Estimates from a network trained on simulations for known or invented materials

At the ML-rev-vdW-DF2 level, cubic GeTeSe (space group Pa-3, #205) shows a formation energy of -0.02 eV per atom.
At the ML-r2SCAN+rVV10 level, monoclinic MgSr5As4 (space group Cc, #9) shows a formation energy of -1.27 eV per atom.